Estimated by a model fitted to DFT

When InVO4(010) [Cmcm] on top of InGaZnO4(11-20) [R3m] is calculated with estimated r2SCAN+rVV10, the work of separation per unit area is 0.7 J/m^2.
When Ag(111) [Fm-3m] on top of Cs2P3(111) [Fmmm] is calculated with estimated r2SCAN+rVV10 (remark: this method failed a lab check: work of separation), the work of separation per unit area is 0.52 J/m^2.
We ran estimated r2SCAN+rVV10 on CaMg2N2(0001) [P-3m1] on top of ZnPdF6(0001) [R-3] and found that its work of separation per unit area is 3.1 J/m^2.
When R-3m CaCN2(01-12) on P-3m1 CaZn2As2(0001) is calculated with estimated r2SCAN+rVV10, the work of separation per unit area is 0.74 J/m^2.